Surrogate-model predictions

With ML-estimated HSE06, we obtain for the 1NN complex of a single P atom replacing O with As substituting for Ge in rutile GeO2 a binding energy (positive if they attract) (Fermi level at the valence band's top) of -0.98 eV.
Calculations on the C_Al-Li_Al complex in wurtzite AlN with surrogate HSE06 yield a neutral complex dissociation energy of 4.48 eV.
With ML-estimated HSE06, we obtain for a complex of one O atom in place of a host Zn atom and a single Y atom replacing Ga at nearest-neighbour separation in InGaZnO4 in P2/m (an ordered alloy) a complex binding energy, O_Zn(0) + Y_Ga(0) → O_Zn–Y_Ga(0) of 0.82 eV.
Calculations on As on Mg's site next to N on O's site in rock-salt MgO with ML-HSE06 yield a neutral binding energy of 4.26 eV.
Calculations on the Al_B-Ta_B complex in bulk hexagonal BN with surrogate HSE06 yield a defect-pair binding energy for Al_B(0) + Ta_B(-2) → Al_B–Ta_B(-2) of 1.25 eV.
Calculations on the Au_Si-V_Si pair in zinc-blende SiGe in F-43m (an ordered alloy) with surrogate HSE06 yield a Fermi-level-dependent binding energy at the valence band's top of 0.28 eV.
Calculations on a complex of Ba on the Sn site and Ta replacing a Sn atom in rutile SnO2 with ML-HSE06 yield a complex binding energy for total charge 0 of 0.98 eV.
With ML-HSE06, we obtain for a nearest-neighbor pair of carbon on the zirconium site and boron replacing a zirconium atom in monoclinic ZrO2 a reaction energy gain for B_Zr(+1) + C_Zr(+1) → B_Zr–C_Zr(+2) of 1.42 eV.
Calculations on the Li_In-Cu_i pair in zinc-blende InP in F-43m with ML-predicted HSE06 yield a fixed-charge binding energy (q = 0) of 0.79 eV.
With ML-estimated HSE06, we obtain for the As_C-Sr_C pair in diamond a Fermi-level-dependent binding energy at the conduction band's bottom of 1.95 eV.
With ML-predicted HSE06, we obtain for substitutional Mo on the Ti sublattice paired with Si replacing a Ti atom in rutile TiO2 in P42/mnm a binding energy (positive if they attract) (Mo_Ti(+2) + Si_Ti(0) → Mo_Ti–Si_Ti(+2)) of 0.16 eV.
With surrogate HSE06, we obtain for substitutional manganese on the gallium sublattice paired with an Y_Ga substitution in wurtzite GaN a pair binding energy (Mn_Ga(-1) + Y_Ga(0) → Mn_Ga–Y_Ga(-1)) of 0.08 eV.
With ML-HSE06, we obtain for a Mg_Hf substitution paired with a manganese atom at an interstitial site in polar orthorhombic HfO2 a binding energy of the -1 complex of 1.03 eV.
Calculations on Mo occupying one La site paired with interstitial Be at nearest-neighbour distance in hexagonal La2O3 with estimated HSE06 yield a binding energy (positive if they attract) (Mo_La(-1) + Be_i(0) → Mo_La–Be_i(-1)) of 1.08 eV.
Calculations on a complex of Al on the Si site and interstitial O in α-quartz SiO2 in P3221 with ML-predicted HSE06 yield a pair binding energy (Al_Si(-1) + O_i(0) → Al_Si–O_i(-1)) of 0.21 eV.
Calculations on the 1NN complex of substitutional Ga on the Mo site with H at an interstitial site in bulk 2H-MoS2 with ML-predicted HSE06 yield a binding energy with pair and constituents neutral of 1.7 eV.
Calculations on substitutional W on the In site and the Mn_i defect on neighbouring sites in bixbyite In2O3 in Ia-3 with estimated HSE06 yield a binding energy when E_F lies at mid-gap of -1.62 eV.
With estimated HSE06, we obtain for a complex of O on the As sublattice and one Mg atom in place of a host In atom at nearest-neighbour separation in CuAu-I ordered InGaAs2 (an ordered alloy) a binding energy when E_F lies at the conduction band's bottom of 0.85 eV.
With surrogate HSE06, we obtain for one Ga atom in place of a host Zn atom in the first coordination shell of Lu substituting for Zn in wurtzite ZnO a pair binding energy at total charge +2 of -0.44 eV.
Calculations on a Cl atom occupying a S site beside Br replacing a S atom in bulk 2H-WS2 with surrogate HSE06 yield a binding energy (positive if they attract) (between neutral defects) of 0.11 eV.
Calculations on lanthanum on the hafnium site next to a vacancy on the hafnium site in HfZrO4 in Pc (an ordered alloy) with ML-HSE06 yield a reaction energy gain for La_Hf(0) + v_Hf(0) → La_Hf–v_Hf(0) of 1.22 eV.
With estimated HSE06, we obtain for Zn on Al's site next to interstitial F in α-Al2O3 an energy released by the reaction Zn_Al(+1) + F_i(+1) → Zn_Al–F_i(+2) of 0.09 eV.
With surrogate HSE06, we obtain for the nearest-neighbour pair of Sr substituting for Ga and Te on the Sb sublattice in zinc-blende GaSb in F-43m a binding energy of the complex formed via Sr_Ga(-1) + Te_Sb(+1) → Sr_Ga–Te_Sb(0) of 0.55 eV.
Calculations on niobium replacing an aluminum atom next to zinc in place of one aluminum atom in zinc-blende AlAs in F-43m with ML-predicted HSE06 yield a binding energy (attraction positive) for Nb_Al(+2) + Zn_Al(-1) → Nb_Al–Zn_Al(+1) of 0.68 eV.
Calculations on substitutional Si on the Ti site paired with one Ga atom in place of a host Ti atom at nearest-neighbour distance in tetragonal SrTiO3 with surrogate HSE06 yield a defect-pair binding energy for Ga_Ti(+1) + Si_Ti(0) → Ga_Ti–Si_Ti(+1) of 0.2 eV.
With estimated HSE06, we obtain for a complex of substitutional O on the As sublattice and a K interstitial in cubic BAs in F-43m a neutral complex dissociation energy of 1.85 eV.
Calculations on a Li dopant on a Ca site complexed with a vanadium interstitial defect in fluorite calcium fluoride with surrogate HSE06 yield a binding energy (positive if they attract) (between neutral defects) of 7.19 eV.
With ML-estimated HSE06, we obtain for the Cu_Ga-Na_Ga pair in zinc-blende GaAs a pair binding energy for a Fermi level at the valence band's top of 0.52 eV.
Calculations on Ge on Ga's site next to Nb on Ga's site in zinc-blende GaP with surrogate HSE06 yield an energy gain upon Ge_Ga(+1) + Nb_Ga(+2) → Ge_Ga–Nb_Ga(+3) of -0.65 eV.
With ML-HSE06, we obtain for substitutional arsenic on the carbon sublattice paired with gallium replacing a silicon atom in 4H-SiC in P63mc a stabilization energy of the pair in As_C(+1) + Ga_Si(-1) → As_C–Ga_Si(0) of 0.56 eV.
Calculations on a complex of zinc on the germanium site and an extra, interstitial lithium atom in germanium with estimated HSE06 yield a charge-neutral pair binding energy of 1.46 eV.
Calculations on the Te_N-V_Si pair in orthorhombic Si2N2O with ML-estimated HSE06 yield a binding energy (positive if they attract) (Te_N(+1) + v_Si(+1) → Te_N–v_Si(+2)) of 5.25 eV.